* CsNa2Bi (space group Pmmn): ML-r2SCAN+rVV10 mean electron effective mass 0.106 electron masses
* Ca1 O5 Si2 (space group Pnma): ML-r2SCAN+rVV10 mean electron effective mass 0.49 electron masses
* As4 Ba3 Si2 (space group C2/c): ML-HSE06 with spin-orbit coupling where it matters, over all directions mean electron effective mass 0.44 electron masses
* Cs5LiCa9La3Bi11 (space group Pc): ML-r2SCAN+rVV10 mean electron effective mass 0.85 electron masses
* Mn1 O5 Sr2 Y1 (space group Pmma): ML-r2SCAN+U mean electron effective mass 1.60 electron masses
* In3 Mn1 O9 Rb6 (space group I-4): ML-HSE06 with spin-orbit coupling where it matters, over all directions mean electron effective mass 1.36 electron masses
* Cs2 Ge1 O13 P4 (space group P-1): ML-r2SCAN mean electron effective mass 0.74 electron masses
* Li2ScAlS4 (space group I-4): ML-r2SCAN mean electron effective mass 1.52 electron masses
* As1 Li11 Mn3 O12 (space group R3m): ML-r2SCAN+U mean electron effective mass 4.1 electron masses
* Ba2 S3 Se1 Ti1 (space group P-3m1): ML-r2SCAN+rVV10 mean electron effective mass 0.62 electron masses
* Sr2Y2CuPdO8 (space group Pnma): ML-r2SCAN mean electron effective mass 4.2 electron masses
* CsFeAs2O7 (space group P21/c): ML-r2SCAN+U mean electron effective mass 25.4 electron masses